Rough figures, taken from calculations and perturbed at random

approximate hybrid DFT (HSE06) gives the complex formed by a substitutional carbon impurity and a substitutional platinum impurity in diamond cubic Si (Fd$\bar{3}$m, No. 227) an E$_{CBM}$ - E(0/1−) of -0.32 eV.
approximate hybrid DFT (HSE06) gives C on O's site next to Nb on Hf's site in monoclinic HfO2 (P21/c) (remark: C_O–Nb_Hf(+7) may not be converged; C_O–Nb_Hf(+5) may not be converged) an E$_{CBM}$ - E(7+/5+) of 3.91 eV.
approximate hybrid DFT (HSE06) predicts that N on O's site next to a vacancy of Mg in MgO (Fm-3m) (remark: N_O–v_Mg can rearrange into a lower defect) has an E$_{CBM}$ - E(2−/3−) of 2.4 eV.
approximate hybrid DFT (HSE06) predicts that an arsenic-on-gallium antisite in zincblende GaAs has an E$_{CBM}$ - E(1+/0) of 0.64 eV.